At the ML-r2SCAN+rVV10 with HSE06 band edges level, F on the Te site in Zn4TeSe3 (P-43m, #215) (under the most favorable growth conditions for the defect) (remark: further charges may be stable) shows a defect formation energy at the valence band maximum (q = 0) of 2.05 eV.

According to ML-r2SCAN with HSE06 band edges, I on the Se site in ruthenium molybdenum selenide (RuMo2Se4) (P-1, #2) (under the most favorable growth conditions for the defect) (remark: further charges may be stable) has a defect formation energy at the valence band maximum (q = 0) of 1.28 eV.

According to ML-r2SCAN+rVV10 with HSE06 band edges, Ba on the Mg site in Ba-Mg-Bi compound Ba2MgBi2 (Cmc2_1, #36) (under the most favorable growth conditions for the defect) (remark: further charges may be stable) has a defect formation energy at the valence band maximum (q = 0) of 1.04 eV.

According to ML-r2SCAN with HSE06 band edges, Sb on Ge's site in Ag8GeS6 (Pna21) (in the growth that favours it most) (remark: further charges may be stable) has a defect formation energy at the valence band maximum (q = 0) of 0.81 eV.

According to ML-r2SCAN+rVV10 with HSE06 band edges, Sm on the Y site in Y-Au-Bi compound Y3Au3Bi4 (I-43d, #220) (under the most favorable growth conditions for the defect) (remark: further charges may be stable) has a defect formation energy at the valence band maximum (q = 0) of 0.10 eV.

According to ML-r2SCAN+rVV10 with HSE06 band edges, interstitial Y in BaCa2Se3 (P-3m1) (in the growth that favours it most) (remark: further charges may be stable) has a defect formation energy at the valence band maximum (q = 0) of 3.17 eV.

According to ML-r2SCAN with HSE06 band edges, F on the O site in strontium hafnium oxide (Sr2HfO4) (P4_2/ncm, #138) (under the most favorable growth conditions for the defect) (remark: further charges may be stable) has a defect formation energy at the valence band maximum (q = 0) of 1.37 eV.

According to ML-r2SCAN with HSE06 band edges, a H interstitial defect in K5Y2Si4O13F (P2_1/m, #11) (under the most favorable growth conditions for the defect) (remark: further charges may be stable) has a defect formation energy at the valence band maximum (q = 0) of 2.98 eV.

According to ML-r2SCAN with HSE06 band edges, a native O interstitial in Mo3As4PtO21 (R-3c, #167) (under the most favorable growth conditions for the defect) (remark: further charges may be stable) has a defect formation energy at the valence band maximum (q = 0) of 2.72 eV.

According to ML-r2SCAN with HSE06 band edges, F on the Li site in lithium magnesium rhodium fluoride (LiMg4RhF12) (Cmm2, #35) (under the most favorable growth conditions for the defect) (remark: further charges may be stable) has a defect formation energy at the valence band maximum (q = 0) of 2.28 eV.

At the ML-r2SCAN with HSE06 band edges level, N on O's site in BaSn(PO4)2 (C2/m) (in the growth that favours it most) (remark: further charges may be stable) shows a defect formation energy at the valence band maximum (q = 0) of 2.80 eV.

At the ML-r2SCAN+rVV10 with HSE06 band edges level, a H interstitial defect in K3BAs2 (C2/c, #15) (under the most favorable growth conditions for the defect) (remark: further charges may be stable) shows a defect formation energy at the valence band maximum (q = 0) of 1.30 eV.

At the ML-r2SCAN with HSE06 band edges level, C on the N site in YGe3N5 (P2_12_12_1, #19) (under the most favorable growth conditions for the defect) (remark: further charges may be stable) shows a defect formation energy at the valence band maximum (q = 0) of 2.86 eV.

According to ML-r2SCAN+rVV10 with HSE06 band edges, a native Na interstitial in Na-Mg-Bi compound NaMgBi (P4/nmm, #129) (under the most favorable growth conditions for the defect) (remark: further charges may be stable) has a defect formation energy at the valence band maximum (q = 0) of 0.80 eV.

At the ML-r2SCAN with HSE06 band edges level, Ce on the In site in indium gallium oxide (In3GaO6) (Ia-3, #206) (under the most favorable growth conditions for the defect) (remark: further charges may be stable) shows a defect formation energy at the valence band maximum (q = 0) of 0.45 eV.

At the ML-r2SCAN with HSE06 band edges level, N on the O site in double perovskite Ba2CaTeO6 (under the most favorable growth conditions for the defect) (remark: further charges may be stable) shows a defect formation energy at the valence band maximum (q = 0) of 3.52 eV.

According to ML-r2SCAN with HSE06 band edges, Sn on In's site in CdIn2SnP4 (I-42m) (in the growth that favours it most) (remark: further charges may be stable) has a defect formation energy at the valence band maximum (q = 0) of 0.51 eV.

At the ML-r2SCAN with HSE06 band edges level, a missing Bi atom in Bi2Te2O5(TeO3)2 (P2_1/c, #14) (under the most favorable growth conditions for the defect) (remark: further charges may be stable) shows a defect formation energy at the valence band maximum (q = 0) of 3.91 eV.

At the ML-r2SCAN with HSE06 band edges level, Mo on the vanadium site in calcium vanadium oxide (Ca2V2O7) (P-1, #2) (under the most favorable growth conditions for the defect) (remark: further charges may be stable) shows a defect formation energy at the valence band maximum (q = 0) of 0.40 eV.

At the ML-r2SCAN+rVV10 with HSE06 band edges level, Pm on the Zn site in zinc telluride (ZnTe) (P6_3mc, #186) (under the most favorable growth conditions for the defect) (remark: further charges may be stable) shows a defect formation energy at the valence band maximum (q = 0) of 2.68 eV.

At the ML-r2SCAN+rVV10 with HSE06 band edges level, Tm on the Y site in barium yttrium gallium telluride (Ba2YGaTe5) (Cmc2_1, #36) (under the most favorable growth conditions for the defect) (remark: further charges may be stable) shows a defect formation energy at the valence band maximum (q = 0) of 0.02 eV.

At the ML-r2SCAN with HSE06 band edges level, N on Se's site in FeSbSe (P21/c) (in the growth that favours it most) (remark: further charges may be stable) shows a defect formation energy at the valence band maximum (q = 0) of 2.75 eV.

At the ML-r2SCAN with HSE06 band edges level, Hf on the P site in zinc phosphide (ZnP2) (P2_1/c, #14) (under the most favorable growth conditions for the defect) (remark: further charges may be stable) shows a defect formation energy at the valence band maximum (q = 0) of 3.50 eV.

At the ML-r2SCAN with HSE06 band edges level, a missing Se atom in kesterite Ag2ZnSiSe4 (under the most favorable growth conditions for the defect) (remark: further charges may be stable) shows a defect formation energy at the valence band maximum (q = 0) of 1.78 eV.

According to ML-r2SCAN with HSE06 band edges, Mg on the Y site in yttrium hafnium oxide (Y4Hf3O12) (P-1, #2) (under the most favorable growth conditions for the defect) (remark: further charges may be stable) has a defect formation energy at the valence band maximum (q = 0) of 1.87 eV.

According to ML-r2SCAN with HSE06 band edges, In on the Ge site in Cu2HgGeS4 (I-42m, #121) (under the most favorable growth conditions for the defect) (remark: further charges may be stable) has a defect formation energy at the valence band maximum (q = 0) of 1.26 eV.

At the ML-r2SCAN with HSE06 band edges level, a native O interstitial in Mg4P6N12O (I-43m, #217) (under the most favorable growth conditions for the defect) (remark: further charges may be stable) shows a defect formation energy at the valence band maximum (q = 0) of 2.80 eV.

At the ML-r2SCAN with HSE06 band edges level, As on the Se site in zinc beryllium selenide (ZnBe2Se3) (Cc, #9) (under the most favorable growth conditions for the defect) (remark: further charges may be stable) shows a defect formation energy at the valence band maximum (q = 0) of 1.16 eV.

According to ML-r2SCAN+rVV10 with HSE06 band edges, Li on the Zn site in zinc indium aluminum sulfide (Zn2InAlS5) (P3m1, #156) (under the most favorable growth conditions for the defect) (remark: further charges may be stable) has a defect formation energy at the valence band maximum (q = 0) of 0.83 eV.

According to ML-r2SCAN with HSE06 band edges, Si on the Al site in copper aluminum sulfide (CuAlS2) (I-42d, #122) (under the most favorable growth conditions for the defect) (remark: further charges may be stable) has a defect formation energy at the valence band maximum (q = 0) of 1.71 eV.

According to ML-r2SCAN+rVV10 with HSE06 band edges, Li on the Hg site in magnesium mercury cadmium telluride (MgHg2CdTe4) (I-42m, #121) (under the most favorable growth conditions for the defect) (remark: further charges may be stable) has a defect formation energy at the valence band maximum (q = 0) of 0.83 eV.

According to ML-r2SCAN+rVV10 with HSE06 band edges, N on S's site in SrY2S4 (Cmcm) (in the growth that favours it most) (remark: further charges may be stable) has a defect formation energy at the valence band maximum (q = 0) of 2.33 eV.